Compound, Symmetry, Functional, Remark, Result
orthorhombic La₂SiO₄Se, "Pbcm, no. 57", ML-r²SCAN shifted to the HSE06 gap, -, efficiency of an ideal solar cell 0.5 μm thick by direct absorption 0 %
tetragonal Tc₅ScAl₄, "P4/mmm, no. 123", ML-r²SCAN, -, interband ε2 (1.25 eV) 16
"Fe₃Si/Si(001), with Ba segregation", -, ML-r²SCAN with HSE06 band edges, this method failed a lab check, hole barrier 0.8 eV
R3m GeTe(11-20) on Fm-3m K2PtCl6(100), -, ML-r²SCAN+rVV10, -, interface dipole 0.3 eV